Estimated by a model fitted to DFT

| crystal | symmetry | system | functional | remark | result |
|---|---|---|---|---|---|
| baddeleyite-type HfO2 | - | single N atom replacing O in the first coordination shell of interstitial N | ML-predicted HSE06 | shallow levels aren't counted | 0/-2 level, VBM-referenced 3.35 eV |
| α-Al2O3 | - | nearest-neighbor pair of substitutional Mo on the Al sublattice and substitutional Ca on the Al sublattice | ML-predicted HSE06 | - | charge-conserving binding energy for Ca_Al(-1) + Mo_Al(+3) → Ca_Al–Mo_Al(+2) 1.54 eV |
| SiC | P63mc | interstitial Mn diffusion, 4H, charge +1 | ML-r2SCAN | - | diffusion barrier 3.27 eV |